Estimated by a model fitted to DFT

Formula	Space group	System	Method	Remark	Result
α-quartz germanium dioxide	-	defect pair of Te at the O position and N at the O position (TeO–NO)	ML-HSE06	shallow levels aren't counted	(+4/+3) thermodynamic transition level above the valence band edge 0.13 eV
carbon	Fd-3m, no. 227	defect pair of a Cr interstitial defect and a substitutional Ge dopant (Cr(i)–Ge(C))	ML-estimated HSE06	shallow levels aren't counted	(0/−1) thermodynamic transition level above the valence band edge 4.59 eV
wurtzite BeO	P63mc	Cu on Be's site next to In on Be's site	ML-HSE06	-	binding energy E_b (energy released on pairing) for Cu(Be)^{-1} + In(Be)^{-1} -> (Cu(Be)–In(Be))^{-2} 0.09 eV
zinc-blende AlAs	F-43m	Ag on Al's site next to interstitial Na	estimated HSE06	shallow levels aren't counted	(+1/0) thermodynamic transition level above the valence band edge 0.21 eV
ZrSiO4	I41/amd	C on Si's site next to interstitial Co	ML-estimated HSE06	-	binding energy E_b (energy released on pairing) for C(Si)^{0} + Co(i)^{+1} -> (C(Si)–Co(i))^{+1} 0.96 eV
alpha-gallium nitride	-	defect pair of Ti at the Ga position and Si at the N position (TiGa–SiN)	ML-estimated HSE06	-	binding energy E_b (energy released on pairing) for Si(N)^{+1} + Ti(Ga)^{+1} -> (Si(N)–Ti(Ga))^{+2} -0.17 eV
silicon-I	-	defect pair of a Li interstitial defect and a C interstitial defect (Li(i)–C(i))	ML-predicted HSE06	shallow levels aren't counted	(+1/0) thermodynamic transition level above the valence band edge 0.52 eV
β-Ga2O3	C2/m	P on O's site next to Te on O's site	estimated HSE06	shallow levels aren't counted	(+1/−1) thermodynamic transition level above the valence band edge 2.91 eV
h-boron nitride	-	defect pair of a Cu interstitial defect and Ca at the B position (Cu(i)–Ca(B))	estimated HSE06	-	binding energy E_b (energy released on pairing) for Ca(B)^{0} + Cu(i)^{+1} -> (Ca(B)–Cu(i))^{+1} 2.23 eV
w-aluminum nitride	-	defect pair of Zr at the Al position and Cl at the N position (ZrAl–ClN)	surrogate HSE06	-	binding energy E_b (energy released on pairing) for Cl(N)^{+1} + Zr(Al)^{0} -> (Cl(N)–Zr(Al))^{+1} 1.56 eV
disilicon dinitride oxide	Cmc21, no. 36	defect pair of a Cu interstitial defect and Ca at the Si position (Cu(i)–Ca(Si))	ML-estimated HSE06	shallow levels aren't counted	(+2/+1) thermodynamic transition level above the valence band edge 0.23 eV
hexagonal La2O3	P-3m1	P on La's site next to a vacancy of La	ML-HSE06	-	binding energy E_b (energy released on pairing) for n-type limit, E_F = E_c -0.82 eV
silicon carbide	P63mc, no. 186	vacancy-assisted diffusion of substitutional Mo on C sites, 4H, +2 charge state	estimated r2SCAN	-	migration barrier 5.25 eV
bixbyite indium oxide	Ia-3, no. 206	defect pair of Cl at the O position and Al at the In position (ClO–AlIn)	surrogate HSE06	-	binding energy E_b (energy released on pairing) for Al(In)^{0} + Cl(O)^{+1} -> (Al(In)–Cl(O))^{+1} 0.38 eV
wurtzite zinc oxide	P63mc, no. 186	defect pair of Te at the O position and C at the Zn position (TeO–CZn)	ML-estimated HSE06	-	binding energy E_b (energy released on pairing) for C(Zn)^{0} + Te(O)^{0} -> (C(Zn)–Te(O))^{0} 1.52 eV
HfSiO4	I41/amd	Fe on Hf's site next to In on Si's site	ML-HSE06	-	binding energy E_b (energy released on pairing) for neutral pair from neutral constituents 0.93 eV